Estimates for ideal, clean interfaces

compound & functional & work per unit area to separate the interface into two free surfaces [J m-2] \\
\hline
monoclinic NdS2(010) grown on tetragonal BaSrTi2O6(110) [perovskite (100)] & ML-predicted r²SCAN+rVV10 & 1.1 \\
tetragonal CoGa3(111) grown on hexagonal V2GaC(0001) & ML-predicted r²SCAN+rVV10 & 4.1 \\